Estimates, from a fitted model

compound | ML-estimated bulk modulus [gigapascals]
BC is 229
BaGeSe3 is 27.8
YTiGe3 (P63/mmc) is 98
CrSbSeBr4 is 16.7
GdAgIr is 123
Ta0.95Nb0.05N0.927 is 338
Er2Ge4N6C is 120
PrFeAsO0.84F0.16 is 95
Re0.4Ni0.6 is 271
RbTe2Cl5 is 15.1
BeSiO3 is 126
Sr2NiO2Ba2Se2 is 51
Cs6F4O is 21.6
La0.7Pr0.3F3 (P63/m) is 90
O7Pb2Tm2 is 166
FeTaS4 is 49.0